Machine-learning estimates, not calculations

- Fm-3m ZrB12(100) on Fm-3m HfC(100): estimated r2SCAN+rVV10 separation work 3.3 J m-2
- cubic LaNi2(100) with a tetragonal HfSiS(001) overlayer: estimated r2SCAN+rVV10 separation work 1.9 J m-2
- hexagonal Hf5Ge3(0001) with a fcc Pb(111) overlayer: estimated r2SCAN+rVV10 separation work 2.1 J m-2
- tetragonal MnIr(112) with an α-Pa(110) overlayer: estimated r2SCAN+rVV10 separation work 4.6 J m-2
- Fm-3m TaC(100) on F-43m CdTe(100): estimated r2SCAN+rVV10 (remark: this method failed a lab check: work of separation) separation work 0.9 J m-2
- fcc Co(100) with a cubic TbHg(100) overlayer: estimated r2SCAN+rVV10 separation work 3.5 J m-2
- cubic Laves phase PrPt2(100) with a bcc Nb(110) overlayer: estimated r2SCAN+rVV10 separation work 3.8 J m-2
- monoclinic ZrTe3(001) with a fcc Rh(111) overlayer: estimated r2SCAN+rVV10 separation work 1.8 J m-2
- Fd-3m ScNi2(111) on P63/mmc GaS(0001): estimated r2SCAN+rVV10 (remark: this method failed a lab check: work of separation) separation work 1.4 J m-2
- P63/mmc Co(0001) on P63mc CdS(11-20): estimated r2SCAN+rVV10 (remark: this method failed a lab check: work of separation) separation work 1.6 J m-2
- monoclinic Co2Al9(101) with a fcc Cu(111) overlayer: estimated r2SCAN+rVV10 separation work 3 J m-2
- Pnma GdAlO3(001) on I4/mmm SrO2(001): estimated r2SCAN+rVV10 separation work 0.8 J m-2
- P42/nmc ZrO2(001) on C2/c NdB3O6(10-1): estimated r2SCAN+rVV10 separation work 1.3 J m-2
- WC-type MoP(10-10) with a fcc Pt(111) overlayer: estimated r2SCAN+rVV10 separation work 4.1 J m-2
- P42/mnm TaO2(110) on C2/m NbSb2(10-1): estimated r2SCAN+rVV10 separation work 0.9 J m-2
- orthorhombic CaSO4(010) with a tetragonal VNi3(001) overlayer: estimated r2SCAN+rVV10 (remark: this method failed a lab check: work of separation) separation work 0.7 J m-2
- C15 YRh2(100) with a tetragonal Ti3Ge(110) overlayer: estimated r2SCAN+rVV10 separation work 3.7 J m-2
- orthorhombic LaYO3(100) with a cubic CoGa(110) overlayer: estimated r2SCAN+rVV10 (remark: this method failed a lab check: work of separation) separation work 1.1 J m-2
- orthorhombic MgB4(100) with a rhombohedral Sb2Te2Se(0001) overlayer: estimated r2SCAN+rVV10 separation work 0.5 J m-2
- hexagonal SrPd5(10-10) with a rock-salt TbTe(100) overlayer: estimated r2SCAN+rVV10 separation work 2.5 J m-2
- orthorhombic CaZrO3(010) with a L12 NbIr3(110) overlayer: estimated r2SCAN+rVV10 (remark: this method failed a lab check: work of separation) separation work 2.4 J m-2
- β-NaN3(01-12) with an orthorhombic Cu2SnTe3(010) overlayer: estimated r2SCAN+rVV10 (remark: this method failed a lab check: work of separation) separation work 0.2 J m-2
- Co(0001) deposited on N-terminated Ti3AlN(111): estimated r2SCAN+rVV10 (remark: this method has passed no lab check, and failed one on pairs that react) ideal work of separation (W_sep) 3.7 J m-2
- R32 Ni3Se2(10-11) on P4/mbm Mo3B2(201): estimated r2SCAN+rVV10 separation work 2.4 J m-2
- rhombohedral NiTiO3(0001) with a cubic Cu3Au(100) overlayer: estimated r2SCAN+rVV10 (remark: this method failed a lab check: work of separation) separation work 1.5 J m-2
- cubic KMgF3(100) with a tetragonal BaWO4(001) overlayer: estimated r2SCAN+rVV10 separation work 0.9 J m-2
- orthorhombic CsPbBr3(010) with a tetragonal NbP(103) overlayer: estimated r2SCAN+rVV10 (remark: this method failed a lab check: work of separation) separation work 0.7 J m-2
- hexagonal LaGa2(0001) with a cubic TaC(100) overlayer: estimated r2SCAN+rVV10 separation work 2 J m-2
- cubic ScSb(100) with a bcc Cr(111) overlayer: estimated r2SCAN+rVV10 separation work 2.1 J m-2
- α-CdP2(100) with an orthorhombic Nb2C(100) overlayer: estimated r2SCAN+rVV10 (remark: this method failed a lab check: work of separation) separation work 2.3 J m-2
- hexagonal Pt2B(10-10) with a fluorite-type PrH2(111) overlayer: estimated r2SCAN+rVV10 separation work 2.7 J m-2
- stannite Cu2CdSnTe4(001) with a trigonal CuScS2(11-20) overlayer: estimated r2SCAN+rVV10 separation work 1 J m-2